Surrogate-model predictions

compound & theory & remark & W$_{sep}$ [J/m2] \\
\hline
Pm-3m CoGa(110) on F-43m InP(110) & ML-r²SCAN+rVV10 & this method failed a lab check: work of separation & 1.8 \\
I4/mmm NbPd3(001) on P63/mmc AuSn(0001) & ML-r²SCAN+rVV10 & - & 3 \\